Rough figures, taken from calculations and perturbed at random

approximate DFT-HSE06 predicts that the N-Sr pair (N_O–Sr_Hf) in baddeleyite-type hafnium(IV) oxide has an E(-/3-) - E_VBM of 2.98 eV.